Q: What does ML-r²SCAN give for Ba2 Rh1 Si1 (P4/mmm)?
A: The average elastic wave velocity v$_{m}$ is 1.52 km/s.

Task: estimate the ML-r2SCAN + SOC result for Pt2 S4 Sr1 (P2$_{1}$/m).
Answer: spin splitting ΔE$_{VB}$ 0.00 meV

Q: What does ML-r2SCAN+rVV10 give for Bi3 Se8 Sr2 Tm1 (Cmcm)?
A: The c$_{v}$ at 298 K is 0.213 kJ/(kg K).

Q: What does ML-r2SCAN+rVV10 give for ScSn3Bi5 (P3m1)?
A: The net spin moment is 0.000 μ_B/atom.

Task: estimate the ML-r2SCAN+rVV10 result for Zn2Be8PoTe9 (P1).
Answer: net spin moment 0.000 μ_B/atom

Q: What does ML-r2SCAN+U give for Cs1 La1 Mn1 O3 (R$\bar{3}$m)?
A: The estimated smallest direct gap is 2.59 eV.

Q: What does ML-r²SCAN give for Cu4 Fe3 Ru9 Tm8 (R$\bar{3}$m)?
A: The energy of the lowest plasmon mode is 12.5 eV.

Task: estimate the ML-r2SCAN and r2SCAN+rVV10 result for Ag4 Cd2 O2 Se6 Si1 Ti1 (Cm).
Answer: ω$_{LO}$,max 818 cm^-1

Q: What does ML-r²SCAN give for Bi1 Sb1 Ti2 Zr2 (I4mm)?
A: The N(E$_{F}$) is 0.515 per eV per atom.

Task: estimate the ML-r2SCAN+rVV10 result for Br4 Cl2 Cs3 Np1 (P$\bar{4}$2m).
Answer: m$_{dh}$* 14.2 m0

Q: What does ML-r²SCAN give for B4 Mn1 Zr1 (Immm)?
A: The volume magnetization μ$_{0M}$ is 0.003 T.

Task: estimate the ML-r²SCAN result for FeNi2Pd8 (C2/m).
Answer: ρλ figure of merit along the worst transport axis 14.8 ×10⁻¹⁶ Ω m²

Task: estimate the ML-r²SCAN result for Sr10As2PdPt7 (P3).
Answer: reflectivity at the dip wavelength 36.0 %

Task: estimate the ML-r²SCAN result for Ag15 As3 Au2 S16 (I4$_{1}$md) (at T = 300 K).
Answer: phonon thermal conductivity κ$_{ph}$ in grains of size 100 nm 0.350 W/m·K

Task: estimate the ML-r²SCAN result for Cu1 In6 Ir12 Sn6 Y4 (R$\bar{3}$m).
Answer: formation enthalpy with spin-orbit coupling -0.45 eV per atom

Q: What does ML-r2SCAN+rVV10 with HSE06 band edges give for H$_\text{i}$ in Ag1 Te2 Y1 (P$\bar{4}$2$_{1}$m) (at the chemical potential limit most favorable to the defect) (remark: further charges may be stable)?
A: The formation energy at the VBM for charge state 0 is 2.19 eV.